Properties predicted by machine learning for possibly hypothetical materials (not first-principles results)

interface of AlAs0.625P0.375 with Si0.4375Ge0.5625, strained to Si0.25Ge0.75 (001)
functional: ML-HSE06 + SOC
estimated band gap of AlAs0.625P0.375: 1.85 eV

Ba2Li2Ca6CdGe (P4/mmm)
functional: ML-r2SCAN
perceptual lightness L*: 79.0

V2Sr2O7 (C2/m)
functional: ML-HSE06
reflectivity below the band gap: 0.077

ZnAuBa (P6_3/mmc)
functional: ML-r2SCAN+rVV10
theoretical density: 8.05 g/cm³

Co3CuH6C9N7 (Pnnm)
functional: ML-r2SCAN+rVV10 and r2SCAN
band strength A of the most intense IR absorption: 1175 km/mol

ZnSr2O3 (P-3m1), vacancy on the zinc sublattice, in the growth that favours it most
functional: ML-r2SCAN with HSE06 band edges
remark: further charges may be stable
formation energy at the VBM for charge state -1: 3.71 eV

GaRh3Sc2 (P6_3/mmc)
functional: ML-r2SCAN
imaginary dielectric function ε2 (interband only) at 2 eV: 27.2

Be4SrBaN4 (P2_1)
functional: ML-r2SCAN+rVV10 and r2SCAN
polaron binding energy E_pol (electron): 94 meV